A fitted model's guesses for known or invented materials (not calculations)

At the ML-r2SCAN level, Zr5Al6Ga12Co2Sn (space group P-6m2) shows a shear modulus of 60 GPa.